We used a machine-learned model to estimate what the named method would give for every value below; these are not calculations or measurements. Some random noise has been added.

The neutral complex binding energy for wurtzite BeO containing Ti on the Be sublattice and Ag at an interstitial site as nearest neighbours, according to ML-predicted HSE06, is 1.2 eV.
Estimated binding energy for the first-neighbour pair formed by the Mo interstitial and the Li-on-Hf substitution in monoclinic HfO2 (remark: all defects neutral) (ML-predicted HSE06): 8.5 eV.
Our ML-predicted HSE06 estimate of the pairing energy (isolated neutral defects minus neutral pair, positive if bound) for the C_i defect adjacent to Zr substituting for Sr in SrTiO3 (I4/mcm) is about 3.5 eV.
In ML-predicted HSE06, the complex binding energy (sum of the two neutral formation energies minus that of the neutral pair) associated with the first-neighbour pair formed by the Cr_Sn substitutional defect and the H-on-O substitution in SnO2 (P42/mnm) is about 0.2 eV.
Using ML-predicted HSE06, we find that the defect binding energy (pair and separate parts all uncharged, positive means bound) for a complex of Ag substituting for La and Ru at an interstitial site at nearest-neighbour separation in La2O3 is about 4.8 eV.
The ML-predicted HSE06 number for the pair binding energy (energy of the isolated neutral defects minus that of the neutral pair) of the nearest-neighbour configuration of a vacancy on the Cd sublattice and an interstitial Fe atom in zinc-blende CdTe is 3.1 eV.
The ML-predicted HSE06 functional places the binding energy (energy released when two neutral defects form a neutral pair) for one Cd atom in place of a host B atom and the O_N substitutional defect in adjacent positions in the cubic BN lattice at about 5.1 eV.
In the case of a single Zr atom replacing W and Ag at an interstitial site side by side in bulk 2H-WS2, the defect-pair binding energy (all species neutral, positive for attraction) from ML-predicted HSE06 is about 1.74 eV.
With exchange and correlation described by ML-predicted HSE06, the binding energy (separated minus paired, all defects neutral) for vanadium at a site normally held by Be in the first coordination shell of Ga occupying one Be site in BeO is 0.8 eV.
The ML-predicted HSE06 data give the defect binding energy (pair and separate parts all uncharged, positive means bound) for the nearest-neighbour pair of H substituting for Se and a single Br atom replacing Se in zinc-blende ZnSe as 1.70 eV.
The pair binding strength (energy by which the neutral pair lies below its separate neutral constituents) obtained with ML-predicted HSE06 for one C atom in an interstitial position in the first coordination shell of one Ta atom in an interstitial position in CdTe is about 4.0 eV.
The pair stabilization energy (energy saved by combining two neutral defects into a neutral complex) for WS2 (P63/mmc) containing one F atom in an interstitial position and an interstitial H atom as nearest neighbours, according to ML-predicted HSE06, is 1.8 eV.
According to ML-predicted HSE06, the binding energy for a defect pair in ZnSe (F-43m) with an extra Fe atom between lattice sites next to interstitial Cu (remark: all defects neutral) equals 0.58 eV.
Note that the ML-predicted HSE06 neutral-pair binding energy (positive when the pair is more stable than its separate neutral parts) for the Zn_i defect and a single Nb atom replacing N side by side in Si2N2O (Cmc21) is 0.5 eV.
Next is a single Cu atom replacing Al paired with substitutional Se on the O site at nearest-neighbour distance in θ-Al2O3 (remark: all defects neutral), where ML-predicted HSE06 puts the pair binding energy at about 1.6 eV.
